Output of a DFT surrogate for known or invented materials (not calculations).

At the ML-r2SCAN + spin-orbit coupling level, Gd2Cd2B6TeO17 (P-1) shows a spin splitting of the conduction band of 0.0 meV.